The numbers that follow are not calculations or measurements: all are machine-learned estimates of what the specified method would give. Some random noise has been added.

The relaxed adhesion energy (work per area to split the interface, minimized over which surface keeps the impurity) that estimated r2SCAN assigns to Ag(001) on polar orthorhombic hafnia-type ZrO2(100) with 13.6 S atoms per square nanometre trapped beneath the film (remark: not checked against measurements) is 0.0 J/m².
The estimated r2SCAN+rVV10 number for the work of separation after relaxation of Ga(010) deposited over 7.8 B atoms per square nanometre on NiSi2(110) (fluorite structure) (remark: this method has passed no lab check, and failed one on pairs that react) is 2.0 J/m².
Estimated r2SCAN relaxed separation energy per unit area for the Au(111)/Nb-ended aluminium diboride-type NbB2(0001) junction incorporating Ti at 8.0 atoms per nm² (remark: not checked against measurements): 3.77 J/m².
The value we adopt for the estimated r2SCAN+rVV10 relaxed work of separation (impurity left on the energetically preferred surface) of the Ag(001)-on-Ta-ended 211 MAX-type Ta2AlC(0001) interface carrying Si at a coverage of 0.18 ML (remark: this method has passed no lab check, and failed one on pairs that react) is about 2.9 J/m2.
Checked the estimated r2SCAN relaxed interfacial work of separation for an overlayer of W(110) on NbC(110) (rock salt structure) with 0.58 ML of Mn at the buried interface (remark: not checked against measurements) and got 5.3 J/m2.
Density functional theory with estimated r2SCAN+rVV10 puts the relaxed adhesion energy (work per area to split the interface, minimized over which surface keeps the impurity) for Cu(111) on rock salt-type LiF(110) with 9.9 atoms/nm² of P trapped beneath the film (remark: this method failed a lab check: a work of adhesion's change between two substrates) at 0.2 J/m².
Entry for Mo(110) on B-ended aluminium diboride-type TiB2(0001) with 11.1 S atoms per square nanometre where the two meet (remark: not checked against measurements): estimated r2SCAN work of adhesion (energy per area to part the interface into relaxed surfaces, leaving the impurity where the energy is lower) = 0.1 J/m2.
